Surrogate-model predictions for known or invented materials:

SnZn$_2$SiP$_4$ [I$\bar{4}$, #82], aluminum at the zinc position, at the chemical potential limit most favorable to the defect by ML-r²SCAN with HSE06 band edges (remark: further charges may be stable) => E$_{form}$ at the VBM (q = 0) 1.12 eV
Pt$_6$PdMn$_2$ [C2/m, #12] by ML-DFT (r2SCAN) => formation energy with SOC -0.36 eV per atom
Ca$_6$As$_2$Se$_3$ [Cc, #9] by ML-DFT (r2SCAN) => Fröhlich α (holes) 1.73
CaVO3F [P1] by ML-r²SCAN+rVV10 => average acoustic velocity 3.61 km/s
InFeCu$_2$Ca$_2$O$_7$ [P$\bar{1}$, #2] by ML-r²SCAN+U shifted to the HSE06 gap => photon energy hν at the 1 per micron onset of direct absorption 3.24 eV
Zr4Cu7Sb24 [Pmma] by ML-r²SCAN+rVV10 => average acoustic velocity 2.60 km/s
ZrN$_4$ [I$\bar{4}$2m, #121] by ML-r²SCAN+rVV10 => luminous transmittance T$_{lum}$ for a 10 nm thin film 55.6 %
Rh$_{12}$Ru$_5$Ni$_8$V$_5$ [Cmmm, #65] by ML-DFT (r2SCAN) => imaginary part of the dielectric constant due to interband transitions at 0.75 eV 109